Estimates from a network trained on simulations for known or invented materials (not calculations).

* IrNbTa6 (No. 65): ML-DFT (r2SCAN) elastic constant (C66) 73.5 GPa
* Y3Pd7Ge2 (I4/mmm): ML-DFT (r2SCAN) reflectance (450 nm) 49.9 %
* CsLiO2H2 (No. 140): ML-DFT (r2SCAN) electron density of states mass 0.47 m_e
* Ni4Nb2O9 (P-3c1): ML-r2SCAN+U shifted to the HSE06 gap refractive index at 589 nm 2.27
* Sn2Co12Sr3Ge19 (No. 121): ML-DFT (r2SCAN) reflectance (dip in reflectance) 47.6 %
* Sc15La12Se2S24 (No. 13): ML-r2SCAN+rVV10 interband ε2 (1 eV) 9.8
* Ti2ZnIn (I4/mmm): ML-DFT (r2SCAN) interband ε2 (1.25 eV) 23.7
* CdCs2GeTe4 (No. 121): ML-r2SCAN+rVV10 hole mass (in the ab plane) 0.85 m_e